Rough figures, taken from calculations and perturbed at random

With approximate DFT-HSE06, we obtain for the O–C complex (O_i–C_Si) in α-quartz silicon dioxide (remark: C_Si–O_i(-2) is lower with its parts further apart) a transition level above valence band (0/-2) of 4.76 eV.